Task: estimate the ML-r2SCAN+U result for rhombohedral InMn₂HfO₆ (space group R3).
Answer: hole effective mass m_h* in the (001) plane 2.50 m_0

Q: What does ML-r2SCAN meta-GGA give for rhombohedral PaNaF₆ (space group R3̄)?
A: The hole effective mass m_h* in the (001) plane is 9.1 m_0.

Q: What does ML-r2SCAN meta-GGA give for hexagonal CoLaH₉ (space group P6₃/mmc)?
A: The hole effective mass m_h* in the (001) plane is 2.16 m_0.

Task: estimate the ML-r2SCAN meta-GGA result for rhombohedral Cu₂Cr₃KO₆ (space group R3̄m).
Answer: hole effective mass m_h* in the (001) plane 3.6 m_0

Task: estimate the ML-r2SCAN+rVV10 result for Ca8Sb5H (space group I-4).
Answer: hole effective mass m_h* in the (001) plane 0.47 m_0

Q: What does ML-r2SCAN+rVV10 give for rhombohedral Sn₃BaBr₈ (space group R3̄m)?
A: The hole effective mass m_h* in the (001) plane is 1.56 m_0.

Q: What does ML-r2SCAN+rVV10 give for MgNpBr6 (space group R-3)?
A: The hole effective mass m_h* in the (001) plane is 7.6 m_0.

Q: What does ML-r2SCAN+rVV10 give for tetragonal ordered Mg₀.₅Cd₀.₅BeSe₂ (space group I4̄2m)?
A: The hole effective mass m_h* in the (001) plane is 0.72 m_0.

Q: What does ML-r2SCAN meta-GGA give for ScGaTeO6 (space group P-31c)?
A: The hole effective mass m_h* in the (001) plane is 7.9 m_0.

Q: What does ML-r2SCAN+rVV10 give for rhombohedral TmNaS₂ (space group R3̄m)?
A: The hole effective mass m_h* in the (001) plane is 0.77 m_0.

Q: What does ML-r2SCAN meta-GGA give for tetragonal MgSO₄ (space group I4₁/a)?
A: The hole effective mass m_h* in the (001) plane is 5.1 m_0.

Task: estimate the ML-r2SCAN meta-GGA result for K25Ag5Sn4As6 (space group R3c).
Answer: hole effective mass m_h* in the (001) plane 9.3 m_0

Task: estimate the ML-r2SCAN+rVV10 result for rhombohedral AgTlNa₂Cl₆ (space group R3).
Answer: hole effective mass m_h* in the (001) plane 2.86 m_0

Q: What does ML-r2SCAN meta-GGA give for RbY(SeO4)2 (space group P-3)?
A: The hole effective mass m_h* in the (001) plane is 9.0 m_0.

Q: What does ML-r2SCAN meta-GGA give for rhombohedral Sc₄MgCaO₈ (space group R3c)?
A: The hole effective mass m_h* in the (001) plane is 5.0 m_0.

Task: estimate the ML-r2SCAN+U result for AuMoSbO6 (space group P42nm).
Answer: hole effective mass m_h* in the (001) plane 3.2 m_0

Q: What does ML-r2SCAN+rVV10 give for NaLiPb2Br6 (space group R3)?
A: The hole effective mass m_h* in the (001) plane is 1.60 m_0.

Q: What does ML-r2SCAN meta-GGA give for LaAcSb2O8 (space group I-4)?
A: The hole effective mass m_h* in the (001) plane is 6.3 m_0.

Q: What does ML-r2SCAN meta-GGA give for KH2TaO4 (space group I-42m)?
A: The hole effective mass m_h* in the (001) plane is 7.2 m_0.

Task: estimate the ML-r2SCAN+rVV10 result for trigonal RuNaCs₂Br₆ (space group P3̄m1).
Answer: hole effective mass m_h* in the (001) plane 5.4 m_0

Q: What does ML-r2SCAN+rVV10 give for tetragonal Bi₃Ti₂YS₂O₈ (space group P4/nmm)?
A: The hole effective mass m_h* in the (001) plane is 0.35 m_0.

Q: What does ML-r2SCAN+rVV10 give for trigonal CdTlRbBr₆ (space group P312)?
A: The hole effective mass m_h* in the (001) plane is 4.8 m_0.

Q: What does ML-r2SCAN+U+rVV10 give for tetragonal Ca₂Tl₃Br₂Cl₅ (space group I4/mmm)?
A: The hole effective mass m_h* in the (001) plane is 1.93 m_0.

Task: estimate the ML-r2SCAN+rVV10 result for MgSnSb2 (space group I-42d).
Answer: hole effective mass m_h* in the (001) plane 0.41 m_0

Q: What does ML-r2SCAN meta-GGA give for trigonal MoPaBaO₆ (space group P3̄1c)?
A: The hole effective mass m_h* in the (001) plane is 5.2 m_0.

Q: What does ML-r2SCAN meta-GGA give for tetragonal ZrLa₂N₂S₂ (space group I4/mmm)?
A: The hole effective mass m_h* in the (001) plane is 0.313 m_0.

Q: What does ML-r2SCAN meta-GGA give for tetragonal AuCsCl₄ (space group I4/mcm)?
A: The hole effective mass m_h* in the (001) plane is 8.0 m_0.

Q: What does ML-r2SCAN meta-GGA give for Cs2Ir(IO3)6 (space group I4/mmm)?
A: The hole effective mass m_h* in the (001) plane is 11.4 m_0.

Q: What does ML-r2SCAN meta-GGA give for tetragonal Mo₂UNaO₈ (space group I4̄)?
A: The hole effective mass m_h* in the (001) plane is 6.2 m_0.

Q: What does ML-r2SCAN+U give for tetragonal SnPtMnO₆ (space group P4₂nm)?
A: The hole effective mass m_h* in the (001) plane is 3.5 m_0.

Q: What does ML-r2SCAN meta-GGA give for rhombohedral LuCsO₂ (space group R3̄m)?
A: The hole effective mass m_h* in the (001) plane is 1.71 m_0.

Q: What does ML-r2SCAN+rVV10 give for hexagonal ordered Ge₀.₂₅Sn₀.₇₅F₂ (space group P6̄c2)?
A: The hole effective mass m_h* in the (001) plane is 4.4 m_0.